At the ML-r2SCAN+rVV10 level, RuNbO₅ (space group P1̄, no. 2) shows an electron effective mass of 1.17 m_e.

According to ML-r2SCAN+rVV10, C₉H₁₄F₅AsSe (space group Cm, no. 8) has an electron effective mass of 3.1 m_e.

At the ML-r2SCAN+rVV10 level, ordered Sr₃P₁.₅As₀.₅ (space group P2₁/c, no. 14) shows an electron effective mass of 0.250 m_e.

According to ML-r2SCAN, MgAu₂SiN₄ (space group P2₁/c, no. 14) has an electron effective mass of 0.54 m_e.

At the ML-r2SCAN+rVV10 level, Na₇O₂Cl₃ (space group I4/mmm, no. 139) shows an electron effective mass of 0.42 m_e.

At the ML-r2SCAN+U level, K₂TlCoO₄ (space group I4̄2m, no. 121) shows an electron effective mass of 0.65 m_e.

According to ML-r2SCAN+U, Ba₃YU₂O₉ (space group Cm, no. 8) has an electron effective mass of 7.5 m_e.

According to ML-r2SCAN+rVV10, C₁₂H₂₂Co₅O₁₄ (space group P1̄, no. 2) has an electron effective mass of 33 m_e.

At the ML-r2SCAN level, Hg₂MgWO₆ (space group P2₁/c, no. 14) shows an electron effective mass of 0.47 m_e.

According to ML-r2SCAN+U, LiMnGe2O6 (space group C2/c) has an electron effective mass of 3.7 m_e.

At the ML-r2SCAN level, RbAlF4 (space group Pmmn) shows an electron effective mass of 0.53 m_e.

According to ML-HSE06 with spin-orbit coupling where it matters, over all directions, CuCeO₃ (space group Cmcm, no. 63) has an electron effective mass of 6.7 m_e.